Surrogate-model predictions

Q: What does surrogate HSE06 give for the Re-S pair (Re_Al–S_N) in wurtzite aluminium nitride?
A: The binding energy (positive if they attract) (between neutral defects) is 2.06 eV.

Task: estimate the surrogate HSE06 result for the In-N pair (In_Si–N_O) in sinoite (disilicon dinitride oxide).
Answer: binding energy (positive if they attract) (between neutral defects) 0.94 eV

Q: What does ML-estimated HSE06 give for Ca on Ti's site next to interstitial N in anatase TiO2 (space group I41/amd) (remark: shallow levels aren't counted)?
A: The transition level below conduction band (-1/-2) is 1.06 eV.

Task: estimate the ML-estimated HSE06 result for Mn on Zr's site next to interstitial H in HfZrO4 (space group Pc) (an ordered alloy) (remark: shallow levels aren't counted).
Answer: transition level above valence band (-2/-3) 4.64 eV